All values below are estimates from a machine-learned model of what the named method would give, not calculations or measurements. Some random noise has been added.

With ML-HSE, the association energy for neutral pair from neutral constituents (energy released on pairing) for the complex formed by interstitial Cr and interstitial Zr (Cr_i–Zr_i) in 2H-WSe2 (P6_3/mmc, hexagonal) is about 0.99 eV.
The entry for a nearest-neighbor Li_{i}–H_{O} pair in hafnium oxide (HfO2) (Pca21) records the ML-HSE binding energy (positive if they attract) (between neutral defects) as 2.7 eV.
Evaluating the binding energy (positive if they attract) (between neutral defects) for an As-on-Te substitution neighboring a P-on-Te substitution (AsTe–PTe) in cubic TeZn with ML-HSE gives 0.4 eV.
The ML-HSE binding energy (positive if they attract) (between neutral defects) for a complex of P on the Si site and S on the N site in β-Si$_{3}$N$_{4}$ is about 1.9 eV.
The pair binding energy for the Co-on-W substitution next to Cl at a site normally held by S in single-layer WS2 (remark: all defects neutral), according to ML-HSE, is 2.68 eV.
For a Ru–Na defect pair (Ru_Ga–Na_i) in GaAs, ML-HSE gives the binding energy (positive if they attract) (between neutral defects) as 0.47 eV.
Question: For W_i-Cd_Zr in zircon-type ZrSiO4, what is the binding energy (positive = bound) for neutral defects in ML-HSE? Answer: 6.66 eV.
At the ML-HSE level, the binding energy (positive if they attract) (between neutral defects) for the (v_Sb–Ni_i) defect complex in zinc blende GaSb is about 2.4 eV.
Using ML-HSE, we find that the E_b (energy released on pairing) for neutral pair from neutral constituents for a nearest-neighbor V_Al–Zn_i pair in B3 AlAs is 4.9 eV.
For Ag on Zn's site next to interstitial Ti in zinc-blende ZnSe (F-43m), the ML-HSE binding energy Eb (isolated defects minus complex) for neutral defects is about 3.1 eV.
In the case of a complex of Cu at an interstitial site and Al at an interstitial site in sinoite (Si₂N₂O), the binding energy for neutral pair from neutral constituents (energy released on pairing) from ML-HSE is 1.71 eV.
With the ML-HSE functional, the binding energy of the complex (isolated defects minus complex) for neutral defects for a C vacancy defect next to a substitutional Sc impurity at the Si site (VC–ScSi) in 4H-silicon carbide works out to 4.04 eV.
The ML-HSE data give the binding energy (positive if they attract) (between neutral defects) for B in an interstitial position complexed with Au replacing Al in alpha-Al₂O₃ (R-3c) as 7.8 eV.
With exchange and correlation described by ML-HSE, the pair binding energy for neutral defects (positive means attraction) for the Li-Ca pair (Li$_{\mathrm{i}}$–Ca$_{\mathrm{Si}}$) in 3C-carborundum is about 2.3 eV.
Question: For single-layer MoTe2 containing a single Sb atom replacing Mo and one H atom adsorbed on the sheet as nearest neighbours (remark: all defects neutral), what is the defect-defect binding energy in ML-HSE? Answer: 1.28 eV.
Entry for a pair made of Ta in an interstitial position and an O interstitial in cubic Y2O3: ML-HSE binding energy of the complex for neutral pair from neutral constituents (energy cost of separating the pair) = 5.63 eV.
System: one Mn atom adsorbed on the sheet and substitutional Sc on the W site on neighbouring sites in single-layer WS2; functional: ML-HSE; neutral-state binding energy: 2.4 eV.
With ML-HSE, the complex binding energy (> 0 is attractive) for neutral pair from neutral constituents for Na on Si's site next to P on Si's site in 3C-SiC (F-43m) is 2.5 eV.
